Machine-learning estimates, not calculations

[surrogate HSE06 hybrid DFT] theta-aluminum oxide, (I_O–B_Al) defect complex (remark: shallow levels aren't counted): E(+2/+1) - E_VBM = 0.6 eV
[ML-predicted HSE06 hybrid DFT] beta-silicon nitride, (C_i–In_Si) defect complex: pairing energy (neutral pair from neutral constituents, positive means attraction) = 2.72 eV
[ML-HSE06 hybrid DFT] monoclinic gallium(III) oxide, (Sn_Ga–P_Ga) defect complex: pairing energy ((P_Ga-Sn_Ga)[+3] from P_Ga[+2] + Sn_Ga[+1], positive means attraction) = -0.62 eV
[ML-estimated HSE06 hybrid DFT] bixbyite indium(III) oxide, (V_In–Hf_In) defect complex: pairing energy ((Hf_In-V_In)[-2] from Hf_In[+1] + V_In[-3], positive means attraction) = 1.51 eV
[ML-HSE06 hybrid DFT] α-quartz GeO2 (space group P3121), Cl on O's site next to Sc on Ge's site: pairing energy (Fermi level at the host's own trapped hole's level, positive means attraction) = 0.64 eV
[ML-HSE06 hybrid DFT] magnesium oxide, (Sc_Mg–In_Mg) defect complex (remark: shallow levels aren't counted): E(+1/0) - E_VBM = 5.96 eV
[ML-estimated HSE06 hybrid DFT] InGaZnO4 (space group P2/m), W on In's site next to interstitial Mn, an ordered alloy: pairing energy ((W_In-Mn_i)[+6] from W_In[+3] + Mn_i[+3], positive means attraction) = -1.97 eV
[ML-HSE06 hybrid DFT] diamond (carbon), (S_C–Pd_C) defect complex: pairing energy ((Pd_C-S_C)[0] from Pd_C[-1] + S_C[+1], positive means attraction) = 4.32 eV
[ML-estimated HSE06 hybrid DFT] hexagonal lanthana, (Mn_i–Zr_La) defect complex: pairing energy (neutral pair from neutral constituents, positive means attraction) = 1.2 eV
[ML-predicted HSE06 hybrid DFT] 3C-SiC (space group F-43m), Si on C's site next to Sn on C's site: pairing energy (neutral pair from neutral constituents, positive means attraction) = -0.11 eV
[ML-estimated r2SCAN meta-GGA] zinc blende ZnS (space group #216), Ta_i diffusion, q = +3: migration barrier = 1.36 eV
[ML-predicted HSE06 hybrid DFT] cubic yttria (space group #206), (O_i–W_Y) defect complex (remark: shallow levels aren't counted): E(+3/+1) - E_VBM = 1.01 eV